Surrogate-model predictions

Q: What does surrogate HSE06 give for Pd on Si's site next to Re on Si's site in diamond cubic Si [Fd-3m]?
A: The E_bind (neutral pair from neutral constituents, isolated defects minus complex) is 1.54 eV.